Predictions of a model fitted to DFT for real and hypothetical materials

Crystal  Method  Remark  Hole barrier from the first layer into the second [eV]
In0.375Al0.375Ga0.25As0.8125P0.1875/In0.5625Al0.4375P on InP(001)  ML-HSE06+SOC  this method failed a lab check  0.33
AlSb/AlAs0.0625Sb0.9375 on Al0.1875Ga0.8125Sb(001)  ML-HSE06+SOC  this method failed a lab check  0.04
interface of In0.875Ga0.125As with In0.0625Al0.75Ga0.1875As, strained to InP (001)  ML-HSE06+SOC  this method failed a lab check  0.36
AlAs0.8125Sb0.1875/Al0.875Ga0.125As on GaAs(001)  ML-HSE06+SOC  this method failed a lab check  0.33
ZnTe/In0.875Al0.125As0.75Sb0.25 on In0.25Al0.75Sb(001)  ML-HSE06+SOC  this method failed a lab check  -0.24
interface of Al0.75Ga0.25N with Mg0.3125Cd0.0625Zn0.625O, strained to GaN (0001)  ML-HSE06+SOC  this method failed a lab check  -0.24
interface of Al0.5Ga0.5As0.125P0.875 with GaAs0.1875P0.8125, strained to GaAs (110)  ML-HSE06+SOC  this method failed a lab check  -0.32
interface of Si0.84375Ge0.15625 with GaAs0.75Sb0.25, strained to InP (001)  ML-HSE06+SOC  this method failed a lab check  -0.12
interface of In0.1875Ga0.8125N with In0.0625Al0.1875Ga0.75N, strained to GaN (10−10)  ML-HSE06+SOC  this method failed a lab check  0.24
interface of In0.25Al0.6875Ga0.0625As with Hg0.3125Mg0.6875S, strained to GaAs (001)  ML-HSE06+SOC  this method failed a lab check  1.43
interface of In0.3125Ga0.6875As with Al0.5Ga0.5As0.5Sb0.5, strained to GaSb (001)  ML-HSE06+SOC  this method failed a lab check  0.03
interface of In0.3125Ga0.6875As with In0.3125Al0.6875As0.9375Sb0.0625, strained to In0.7Al0.3As (001)  ML-HSE06+SOC  this method failed a lab check  0.29
interface of Hg0.3125Mg0.6875Te with Zn0.1875Cd0.8125Te, strained to Zn0.25Mg0.75Te (001)  ML-HSE06+SOC  this method failed a lab check  -0.26
GaN/Mg0.125Zn0.875O on ZnO(10−10)  ML-HSE06+SOC  this method failed a lab check  0.10
interface of AlP0.125Sb0.875 with In0.1875Al0.8125Sb, strained to GaSb (001)  ML-HSE06+SOC  this method failed a lab check  -0.23
interface of AlAs with In0.625Al0.375As0.625P0.375, strained to InP (001)  ML-HSE06+SOC  this method failed a lab check  -0.06
interface of In0.3125Ga0.6875Sb with In0.25Al0.375Ga0.375As, strained to GaSb (001)  ML-HSE06+SOC  this method failed a lab check  0.62
interface of In0.5Ga0.5As with Hg0.5Zn0.5Se, strained to InP (110)  ML-HSE06+SOC  this method failed a lab check  0.48
interface of In0.375Ga0.625As with In0.5Ga0.5P, strained to In0.375Ga0.625Sb (001)  ML-HSE06+SOC  this method failed a lab check  0.24
interface of Hg0.5625Cd0.3125Mg0.125S0.375Se0.625 with AlAs0.375Sb0.625, strained to In0.625Al0.375As (001)  ML-HSE06+SOC  this method failed a lab check  -0.75
interface of Ge with Si0.5Ge0.5, strained to InP (001)  ML-HSE06+SOC  this method failed a lab check  0.29
interface of GaAs0.3125Sb0.6875 with AlAs, strained to AlSb (110)  ML-HSE06+SOC  this method failed a lab check  0.76
In0.0625Ga0.9375As/In0.25Al0.5625Ga0.1875As0.75P0.25 on GaAs(001)  ML-HSE06+SOC  this method failed a lab check  0.39
interface of Hg0.3125Cd0.6875S with Zn0.5625Hg0.3125Mg0.125Se, strained to ZnTe (110)  ML-HSE06+SOC  this method failed a lab check  -0.35